{"compound": "Sr2TiPd3O7", "space_group": "Pmmm", "method": "ML-DFT (r2SCAN)", "elastic constant (C33) [GPa]": 241}